Mo2B on a 3C-SiC(110) substrate / ML-DFT-r2SCAN / interface energy per unit area: 2.69 J m⁻²
Ti2N on InAlAs2(110) / ML-DFT-r2SCAN / interface energy per unit area: 1.10 J m⁻²
TiPt3 on an AlN(000-1) substrate / ML-DFT-r2SCAN / interface energy per unit area: 1.78 J m⁻²
LaCu2 on a CdTe(001) substrate / ML-DFT-r2SCAN / interface energy per unit area: -1.09 J m⁻²
Y3Au2 on a c-BN(110) substrate / ML-DFT-r2SCAN / interface energy per unit area: 2.38 J m⁻²
Pd on a Si(110) substrate / ML-DFT-r2SCAN / interface energy per unit area: -4.22 J m⁻²
WB2 on an InP(100) substrate / ML-DFT-r2SCAN / interface energy per unit area: 1.60 J m⁻²
Hf3Ge2 on a BP(001) substrate / ML-DFT-r2SCAN / interface energy per unit area: 1.13 J m⁻²
Au2Ga on Si(110), with segregated Ti / ML-DFT-r2SCAN / interface energy per unit area: 0.26 J m⁻²
MoNi4 on an AlN(000-1) substrate / ML-DFT-r2SCAN / interface energy per unit area: 2.64 J m⁻²
Ag3Sn on a BeTe(110) substrate / ML-DFT-r2SCAN / interface energy per unit area: 0.66 J m⁻²
Y5Sn3 on a Si(111) substrate, with segregated Mo / ML-DFT-r2SCAN / interface energy per unit area: 0.32 J m⁻²